Approximate values: calculated results with some random noise added.

The electron barrier from the lower sheet into the upper that approximate r²SCAN+rVV10 with HSE06 band edges assigns to the 2D heterostructure arsenene/WSTe is about -0.35 eV.
According to approximate HSE06, the migration barrier (in all three dimensions) for Cu migration by the vacancy mechanism in ZnS (F-43m, zinc-blende, on Zn's site, paired with a vacancy of Zn, charge -2, unpaired electrons: 1) equals 1.30 eV.
The unrelaxed work of separation obtained with approximate r²SCAN+rVV10 for the TiN(110)/MoSe2 monolayer contact is 0.68 J/m².
In the case of Pt(i) migration in fluorite-type calcium fluoride (Fm-3m, No. 225, q=0), the migration barrier (in all three dimensions) from approximate HSE06 is 0.77 eV.
Method: approximate PBE0; property: transition level above valence band (+2/+1); structure: the vacancy–C complex (V(O)–C(O)) in alpha-aluminum oxide (R-3c, No. 167); value: about 3.76 eV.
When Hg0.1875Mg0.8125S0.1875Se0.8125/CdS0.4375Se0.5625 on CdS0.4375Se0.5625(001) is treated with approximate HSE06 + spin-orbit coupling, the hole barrier from the first layer into the second is -0.25 eV.
For the Cu–N complex (Cu(i)–N(O)) in baddeleyite-type hafnia, the metastable transition level below conduction band (+3/+2) at the approximate HSE06 level of theory is 4.70 eV.
Density functional theory with approximate r2SCAN puts the segregation energy (from the interior of Si0.75Ge0.25) for Sb in place of Ge or Si at the interface of Si0.75Ge0.25 on Si(110) (1.19×10¹⁴ per cm²) (remark: the alloy is an ordered stand-in) at 0.01 eV.
Approximate r2SCAN partition energy (inside Si0.75Ge0.25 less inside Si) for the Si0.75Ge0.25/Si(110) interface containing H interstitials (areal density 1.19 × 10¹⁴ cm⁻²) (remark: the alloy is an ordered stand-in): about 0.00 eV.
For Sb in place of Ge or Si at the interface of Si0.5Ge0.5 on Si(111) (1.95×10¹⁴ per cm²) (remark: the alloy is an ordered stand-in), the segregation energy (from the interior of Si) expected from approximate r2SCAN is 0.06 eV.
In the case of a S-for-O substitution in bixbyite indium(III) oxide (Ia-3, No. 206) (remark: the host may rearrange around S_O(+6); S_O(+6) may not be converged; the host may rearrange around S_O(+4); S_O(+4) may not be converged), the transition level above valence band (+6/+4) from approximate HSE06 is 0.6 eV.
Using approximate HSE06, we find that the metastable transition level below conduction band (+5/+4) for the N–Sn complex (N(i)–Sn(Hf)) in baddeleyite-type hafnia (remark: Sn_Hf–N_i(+5) may not be converged) is 5.5 eV.
